Machine-learning estimates, not calculations

the trigonal BaMg2Sb2 (0001)/orthorhombic Sb2Se3 (101) interface was studied in ML-predicted r2SCAN+rVV10, where its work of separation per unit area equals 0.39 J m⁻². Pm-3m BaNbO3(110) on R-3m MoB2(10-14) was studied in ML-predicted r2SCAN+rVV10, where its work of separation per unit area equals 1.54 J m⁻². Within ML-predicted r2SCAN+rVV10, the orthorhombic perovskite SrNbO3 (100)/hexagonal PtSn (10-10) interface is found to have a work of separation per unit area of 1.65 J m⁻². Within ML-predicted r2SCAN+rVV10, the cubic Laves phase YNi2 (111)/cubic GaP (111)B interface (remark: this method failed a lab check: work of separation) is found to have a work of separation per unit area of 3.42 J m⁻². Within ML-predicted r2SCAN+rVV10, the cubic LaMg (100)/orthorhombic InGaN2 (010) [wurtzite (10-10)] interface (remark: this method failed a lab check: work of separation) is found to have a work of separation per unit area of 2.62 J m⁻². Within ML-predicted r2SCAN+rVV10, the orthorhombic TiGe2 (010)/cubic TiC (100) interface is found to have a work of separation per unit area of 1.69 J m⁻². Within ML-predicted r2SCAN+rVV10, the face-centered cubic Pt (100)/hexagonal Co (10-10) interface is found to have a work of separation per unit area of 4.44 J m⁻². the orthorhombic Pd3B (001)/hexagonal Ti2GaC (0001) interface was studied in ML-predicted r2SCAN+rVV10, where its work of separation per unit area equals 4.4 J m⁻². Within ML-predicted r2SCAN+rVV10, CuZn (110) on a Mo-ended Mo3Si (001) substrate (remark: this method has passed no lab check, and failed one on pairs that react) is found to have an interface separation energy of 3.09 J m⁻². the tetragonal PdHg (111)/cubic AlSb (110) interface was studied in ML-predicted r2SCAN+rVV10 (remark: this method failed a lab check: work of separation), where its work of separation per unit area equals 1.66 J m⁻². Within ML-predicted r2SCAN+rVV10, the orthorhombic Si2N2O (100)/monoclinic Te2O5 (001) interface is found to have a work of separation per unit area of 3.44 J m⁻². the orthorhombic Te2SO7 (010)/tetragonal RbN3 (001) interface was studied in ML-predicted r2SCAN+rVV10, where its work of separation per unit area equals 0.32 J m⁻². the orthorhombic AuSn4 (110)/cubic PrH2 (110) interface was studied in ML-predicted r2SCAN+rVV10, where its work of separation per unit area equals 1.43 J m⁻². the L12 VRh3 (100)/trigonal CaCd2P2 (0001) interface was studied in ML-predicted r2SCAN+rVV10 (remark: this method failed a lab check: work of separation), where its work of separation per unit area equals 2.17 J m⁻². Within ML-predicted r2SCAN+rVV10, Pm-3m TiRu(100) on Fd-3m ZrMo2(110) is found to have a work of separation per unit area of 5.24 J m⁻². Within ML-predicted r2SCAN+rVV10, Cu (111) on a β-silicon nitride-structured Si3N4 (0001) substrate (remark: this method failed its lab check) is found to have an interface separation energy of 1.5 J m⁻².